According to ML-r2SCAN+rVV10, H29C35S5N3O6 (I4/mmm) has a hole mass of 9.1 m_e.

At the ML-r2SCAN+U level, rhombohedral BaCaMnO$_{6}$Ti (R3, #146) shows a hole mass of 2.43 m_e.